Estimates for ideal, clean interfaces

I4/m Ti4O5(100) on Fm-3m Xe(100) was studied in ML-predicted r2SCAN+rVV10 (remark: this method failed a lab check: work of separation), where its work of interfacial separation equals 0.3 J/m2.